{"compound": "NdGeNbO6", "space_group": "C2", "method": "ML-DFT-r2SCAN", "polaron binding energy E_pol (electron) [meV]": 278}
{"compound": "AgZn2AlS4", "space_group": "I-42m", "method": "ML-DFT-r2SCAN", "polaron binding energy E_pol (electron) [meV]": 23}
{"compound": "trigonal AlBaGeH", "space_group": "P3m1, No. 156", "method": "ML-DFT-r2SCAN", "polaron binding energy E_pol (electron) [meV]": 14}
{"compound": "monoclinic Cu2Sr3O5", "space_group": "Cm, No. 8", "method": "ML-r2SCAN+U", "polaron binding energy E_pol (electron) [meV]": 163}
{"compound": "Rb4MgSc2B2F18", "space_group": "Fmm2", "method": "ML-DFT-r2SCAN", "polaron binding energy E_pol (electron) [meV]": 427}
{"compound": "rhombohedral CoO2", "space_group": "R-3m, No. 166", "method": "ML-r2SCAN+U+rVV10 and r2SCAN+U", "polaron binding energy E_pol (electron) [meV]": 43}
{"compound": "orthorhombic Nb2SrS4", "space_group": "Pbcm, No. 57", "method": "ML-r2SCAN+rVV10 and r2SCAN", "polaron binding energy E_pol (electron) [meV]": 9}
{"compound": "orthorhombic Hg3Mg4Te2Se5", "space_group": "Imm2, No. 44", "method": "ML-r2SCAN+rVV10 and r2SCAN", "polaron binding energy E_pol (electron) [meV]": 13}
{"compound": "orthorhombic Y2Se2O", "space_group": "Cmcm, No. 63", "method": "ML-DFT-r2SCAN", "polaron binding energy E_pol (electron) [meV]": 60}
{"compound": "Bi2SnO5", "space_group": "R-3m", "method": "ML-DFT-r2SCAN", "polaron binding energy E_pol (electron) [meV]": 107}
{"compound": "monoclinic BiYSe3", "space_group": "P21/m, No. 11", "method": "ML-r2SCAN+rVV10 and r2SCAN", "polaron binding energy E_pol (electron) [meV]": 32}
{"compound": "BaMgS2", "space_group": "Cmmm", "method": "ML-r2SCAN+rVV10 and r2SCAN", "polaron binding energy E_pol (electron) [meV]": 68}
{"compound": "tetragonal Rb3FrH4", "space_group": "I4/mmm, No. 139", "method": "ML-DFT-r2SCAN", "polaron binding energy E_pol (electron) [meV]": 159}
{"compound": "monoclinic InCa2AgS4", "space_group": "Cm, No. 8", "method": "ML-DFT-r2SCAN", "polaron binding energy E_pol (electron) [meV]": 36}
{"compound": "tetragonal InAuSr2O4", "space_group": "P4/mmm, No. 123", "method": "ML-DFT-r2SCAN", "polaron binding energy E_pol (electron) [meV]": 83}
{"compound": "TlCuS", "space_group": "Cmcm", "method": "ML-r2SCAN+rVV10 and r2SCAN", "polaron binding energy E_pol (electron) [meV]": 11}
{"compound": "rhombohedral Ni7MgS16", "space_group": "R-3, No. 148", "method": "ML-r2SCAN+rVV10 and r2SCAN", "polaron binding energy E_pol (electron) [meV]": 14}
{"compound": "tetragonal InSr2O3F", "space_group": "P4/nmm, No. 129", "method": "ML-DFT-r2SCAN", "polaron binding energy E_pol (electron) [meV]": 130}
{"compound": "monoclinic Rb2GeSbI2F7", "space_group": "Cc, No. 9", "method": "ML-DFT-r2SCAN", "polaron binding energy E_pol (electron) [meV]": 154}
{"compound": "triclinic Sr2LiIO6", "space_group": "P-1, No. 2", "method": "ML-DFT-r2SCAN", "polaron binding energy E_pol (electron) [meV]": 169}
{"compound": "CuMg30NbO32", "space_group": "P4/mmm", "method": "ML-DFT-r2SCAN", "polaron binding energy E_pol (electron) [meV]": 215}
{"compound": "monoclinic LaAsO4", "space_group": "P21/c, No. 14", "method": "ML-DFT-r2SCAN", "polaron binding energy E_pol (electron) [meV]": 145}
{"compound": "rhombohedral HfSiSnGeO7", "space_group": "R-3m, No. 166", "method": "ML-DFT-r2SCAN", "polaron binding energy E_pol (electron) [meV]": 198}
{"compound": "orthorhombic Sb4TeS3I4", "space_group": "Pmmn, No. 59", "method": "ML-r2SCAN+rVV10 and r2SCAN", "polaron binding energy E_pol (electron) [meV]": 29}
{"compound": "Sr18Be3As2P12", "space_group": "Cmc21", "method": "ML-r2SCAN+rVV10 and r2SCAN", "polaron binding energy E_pol (electron) [meV]": 41}
{"compound": "trigonal MoIrSrO6", "space_group": "P312, No. 149", "method": "ML-DFT-r2SCAN", "polaron binding energy E_pol (electron) [meV]": 140}
{"compound": "rhombohedral CsBO2", "space_group": "R-3c, No. 167", "method": "ML-DFT-r2SCAN", "polaron binding energy E_pol (electron) [meV]": 137}
{"compound": "monoclinic Y5As2O10Cl", "space_group": "C2/m, No. 12", "method": "ML-DFT-r2SCAN", "polaron binding energy E_pol (electron) [meV]": 176}
{"compound": "WMo3Se4S4", "space_group": "P3m1", "method": "ML-r2SCAN+rVV10 and r2SCAN", "polaron binding energy E_pol (electron) [meV]": 0}
{"compound": "trigonal PtLaSbO6", "space_group": "P312, No. 149", "method": "ML-DFT-r2SCAN", "polaron binding energy E_pol (electron) [meV]": 221}
{"compound": "monoclinic AlInNa2SeS3", "space_group": "Pc, No. 7", "method": "ML-DFT-r2SCAN", "polaron binding energy E_pol (electron) [meV]": 46}
{"compound": "tetragonal Bi4SeS5", "space_group": "P4212, No. 90", "method": "ML-DFT-r2SCAN", "polaron binding energy E_pol (electron) [meV]": 21}